1. CuCaSeF in P-1, triclinic, Cu-site vacancy: ML-HSE06 (remark: further charges may be stable) transition level above valence band (0/-1) 0.08 eV